ML-r2SCAN+rVV10 with HSE06 band edges gives TaS2/1L SnS (remark: this method failed a lab check) an n-type Schottky barrier height of 1.91 eV. ML-r2SCAN+rVV10 with HSE06 band edges predicts that monolayer WSSe (S side down) on Mo(110) (remark: this method failed a lab check) has an n-type Schottky barrier height of 0.62 eV. ML-r2SCAN+rVV10 with HSE06 band edges gives Sc(10-10)/1L α-In2Se3 (octahedral In down) (remark: this method failed a lab check) an n-type Schottky barrier height of 0.06 eV. ML-r2SCAN+rVV10 with HSE06 band edges predicts that monolayer WS2 on NiSi2(110) (remark: this method failed a lab check) has an n-type Schottky barrier height of 1.01 eV. ML-r2SCAN+rVV10 with HSE06 band edges gives Ni(111)/1L SnS (remark: this method failed a lab check) an n-type Schottky barrier height of 0.77 eV. ML-r2SCAN+rVV10 with HSE06 band edges predicts that Cr(100)/1L HfS2 (remark: this method failed a lab check) has an n-type Schottky barrier height of 0.59 eV. ML-r2SCAN+rVV10 with HSE06 band edges gives Ni(100)/1L InSe (remark: this method failed a lab check) an n-type Schottky barrier height of 0.58 eV. ML-r2SCAN+rVV10 with HSE06 band edges predicts that monolayer GaSe on ZrSiSe (remark: this method failed a lab check) has an n-type Schottky barrier height of 1.60 eV. ML-r2SCAN+rVV10 with HSE06 band edges predicts that NiTe2/1L WSi2N4 (remark: this method failed a lab check) has an n-type Schottky barrier height of 1.59 eV. ML-r2SCAN+rVV10 with HSE06 band edges predicts that TiTe2/1L MoSSe (S side down) (remark: this method failed a lab check) has an n-type Schottky barrier height of 0.63 eV. ML-r2SCAN+rVV10 with HSE06 band edges predicts that Zn(10-10)/1L SnSe (remark: this method failed a lab check) has an n-type Schottky barrier height of 0.74 eV. ML-r2SCAN+rVV10 with HSE06 band edges gives monolayer α-In2Se3 (tetrahedral In down) on Pd(100) (remark: this method failed a lab check) an n-type Schottky barrier height of 0.42 eV.